Estimates, from a fitted model

# ML-estimated Debye temperature Θ_D [K]; ML-estimated thermal conductivity λ [W m⁻¹ K⁻¹]; ML-estimated formation enthalpy per atom [eV/atom]; ML-estimated melting temperature T_m [K]
InH3 | 230 4.8 0.33 350
Ag2CdBeGa2Te6 | 188 0.79 -0.36 1100
Sr2FeReO6 | 404 2.9 -2.4 1800
NaNiAs (space group P4/nmm, #129) | 259 9 -0.42 1100
SSi2Tl2 | 182 3.2 -0.15 850
Sr5Sb3O12F | 394 1.6 -2.7 2000
SrNi4Cd | 298 23 -0.14 1300
SrRh2Sn2 | 245 30 -0.69 1600
Zr2Si4B | 593 24 -0.66 1900
BaNi2Sb2 | 207 15 -0.61 1400
NdMn2Pt21 | 248 24 -0.26 1800
Pt3Ga2 | 256 17 -0.59 1400
Ga0.5Si0.5 (space group Fm-3m) | 322 34 0.09 600
YbAl8Ni2 | 451 28 -0.44 1400
Ti3Cu4In4 | 317 11 -0.21 1200
Co2S | 420 4.1 -0.32 1300
Tl3Fe2Se4 | 142 1.0 -0.40 930
SrAs2 (space group P21/m, #11) | 243 1.3 -0.8 1300
HoNiP | 349 14 -1.3 1900
Ru2W (space group P63/mmc, #194) | 415 31 -0.04 2400
Ge3Lu4Re | 277 4.1 -0.8 2200
TiC2Au | 378 21 -0.10 1800
Sr2Y(CuO2)4 | 388 4.0 -2.0 1600
InBiS | 145 1.6 -0.41 870
Nb0.17Mo0.83B2 | 771 49 -0.46 2600
TmWO4 | 403 4.3 -3.0 2000
CaB3Pt | 443 25 -0.54 1900
LaAsS4 (space group I41/acd, #142) | 256 1.5 -1.1 1200
NiLaMnSb | 226 2.8 -0.66 1400
LaPt4B12 | 457 22 -0.36 2100
SrNi2 | 250 19 -0.09 1200
ScNi4Cl2 | 302 12 -0.9 1200